ML estimates for possibly hypothetical materials.

Ga4Ge3O12 [C2]; ML-DFT (r2SCAN); compression modulus: 164 GPa
F18Ga3Li3Na4Tl2 [P-3m1]; ML-DFT (r2SCAN); compression modulus: 56 GPa